Machine-learning estimates, not calculations

1. wurtzite GaN, F-N pair (F(N)–N(i)): ML-HSE06 (remark: shallow levels aren't counted) (+1/-1) defect level below the bottom of the conduction band 0.12 eV